# Predictions of a model fitted to DFT for known or invented materials (not simulated directly)

[ML-r²SCAN+rVV10 with HSE06 band edges] Pnma SrRuO₃(010)/I4̄ ZnIn₂Se₄(100) Schottky contact (remark: this method failed a lab check): electron barrier height = 0.13 eV
[ML-r²SCAN+rVV10 with HSE06 band edges] I4/m Nb₅Se₄(100)/I4̄2d ZnSnP₂(110) Schottky contact (remark: this method failed a lab check): electron barrier height = 0.88 eV
[ML-r²SCAN+rVV10 with HSE06 band edges] Pnma TiSi(001)/P4₂/mnm MgTa₂O₆(101) Schottky contact, fit 2 (remark: this method failed a lab check): electron barrier height = 0.54 eV
[ML-r²SCAN+rVV10 with HSE06 band edges] Fm3̄m VN(100)/R3m RbIO₃(112̄0) Schottky contact (remark: this method failed a lab check): electron barrier height = 0.62 eV